Estimates for ideal, clean interfaces

## Nb₃B₂ (100) covered by Nb₂B₃ (010)
estimated r²SCAN+rVV10 results
work of separation: 5.02 J/m²

## Na(110) on Nb2C(01−11) (anti-CdI2 structure)
estimated r²SCAN+rVV10 results
remark: this method has passed no lab check, and failed one on pairs that react
work of separation: 1.24 J/m²

## Cmcm YGe(111) on P6/mmm YbSi2(11-21)
estimated r²SCAN+rVV10 results
work of separation: 2.17 J/m²

## Ag₂GeO₃ (001) covered by Fe (110)
estimated r²SCAN+rVV10 results
remark: this method failed a lab check: work of separation
work of separation: 2.58 J/m²

## BaCO₃ (001) covered by CoGe₂ (110)
estimated r²SCAN+rVV10 results
remark: this method failed a lab check: work of separation
work of separation: 0.91 J/m²

## ScB₂ (0001) covered by Ti₂C (111)
estimated r²SCAN+rVV10 results
work of separation: 8.64 J/m²

## MnF₂ (100) covered by SrS (100)
estimated r²SCAN+rVV10 results
work of separation: 0.67 J/m²

## Se (101̄0) covered by LaNbO₄ (110)
estimated r²SCAN+rVV10 results
work of separation: 0.47 J/m²

## YNi₂ (110) covered by hexagonal C (0001)
estimated r²SCAN+rVV10 results
work of separation: 1.46 J/m²

## Cu (111) covered by Gd₂BiO₂ (001)
estimated r²SCAN+rVV10 results
work of separation: 2.43 J/m²

## ZnTe (100) covered by ErSb (100)
estimated r²SCAN+rVV10 results
remark: this method failed a lab check: work of separation
work of separation: 0.89 J/m²

## I4/mcm Cr5B3(001) on Im-3m Li(100)
estimated r²SCAN+rVV10 results
work of separation: 2.54 J/m²

## CoAl (110)–pseudobrookite-structured Ta₃N₅ (110) interface
estimated r²SCAN+rVV10 results
remark: this method failed its lab check
work of separation: 1.91 J/m²

## Fm-3m Ir2P(100) on Fm-3m LaTe(100)
estimated r²SCAN+rVV10 results
work of separation: 3 J/m²

## Li (100) covered by Mo₂C (101)
estimated r²SCAN+rVV10 results
work of separation: 2.52 J/m²

## Cu₂ZnGeTe₄ (100) covered by monoclinic Ga₂O₃ (100)
estimated r²SCAN+rVV10 results
work of separation: 0.23 J/m²

## Nb₆C₅ (021) covered by NbIr₃ (100)
estimated r²SCAN+rVV10 results
work of separation: 4.04 J/m²

## NdOCl (001) covered by Ti₃InN (110)
estimated r²SCAN+rVV10 results
remark: this method failed a lab check: work of separation
work of separation: 1.19 J/m²

## CuZn (110)–CrB-structured TaB (111) interface
estimated r²SCAN+rVV10 results
remark: this method has passed no lab check, and failed one on pairs that react
work of separation: 3.3 J/m²

## CoSi₂ (110) covered by Os (101̄0)
estimated r²SCAN+rVV10 results
work of separation: 5.17 J/m²

## SrHfO₃ (101) covered by YGe₃ (010)
estimated r²SCAN+rVV10 results
remark: this method failed a lab check: work of separation
work of separation: 2.42 J/m²

## LaOCl (001) covered by NbSe₂ (0001)
estimated r²SCAN+rVV10 results
remark: this method failed a lab check: work of separation
work of separation: 0.25 J/m²

## P4/mmm TiAl(101) on P6/mmm LaCu2(10-11)
estimated r²SCAN+rVV10 results
work of separation: 2.49 J/m²

## Cd (101̄1) covered by LiGa (100)
estimated r²SCAN+rVV10 results
work of separation: 1.42 J/m²